Surrogate-model predictions

Compound, Method, Remark, Work of separation [J/m²]
Au(111)/Ca-ended CaTiO3(010) (orthorhombic perovskite type), ML-predicted r²SCAN+rVV10, this method failed a lab check: a work of adhesion's change between two substrates, 0.89
GdSb(100) (Fm-3m)/BaO2(110) (I4/mmm) interface, ML-predicted r²SCAN+rVV10, this method failed a lab check: work of separation, 1.48
LuN(100) (Fm-3m)/Y3TaO7(010) (C222_1) interface, ML-predicted r²SCAN+rVV10, -, 0.76
Fm-3m Pt(110) on Fddd Ag2SO4(001), ML-predicted r²SCAN+rVV10, this method failed a lab check: work of separation, 1.57
P63/mmc C(0001) on Pm-3m YPt3(100), ML-predicted r²SCAN+rVV10, -, 0.74
Ag(100) (Fm-3m)/Y2C(10-14) (R-3m) interface, ML-predicted r²SCAN+rVV10, -, 1.78
ZrS(001) (P4/nmm)/Y2BiO2(001) (I4/mmm) interface, ML-predicted r²SCAN+rVV10, -, 1.64
ZrO2(100) (Pca2_1)/Ba4As2O(001) (I4/mmm) interface, ML-predicted r²SCAN+rVV10, -, 1.09
Ca(001)/ZrSi2(001) (C49 type), ML-predicted r²SCAN+rVV10, "this method has passed no lab check, and failed one on pairs that react", 1.62
Ta3B2(110) (P4/mbm)/Ag(100) (Fm-3m) interface, ML-predicted r²SCAN+rVV10, -, 3.05
Li2S(110) (Fm-3m)/NaCl(100) (Fm-3m) interface, ML-predicted r²SCAN+rVV10, -, 0.47
Ni3Sn4(001) (C2/m)/RuTe2(100) (Pa-3) interface, ML-predicted r²SCAN+rVV10, this method failed a lab check: work of separation, 1.2